Calculated results with some random noise added

{"formula": "monoclinic HfO2", "sg": "P21/c", "case": "S on O's site next to Zr on Hf's site", "xc": "approximate HSE06", "remark": "S_O–Zr_Hf(+6) has rearranged away from the named sites; S_O–Zr_Hf(+6) may not be converged", "depth of the +6/+4 level below the CBM [eV]": 5.53}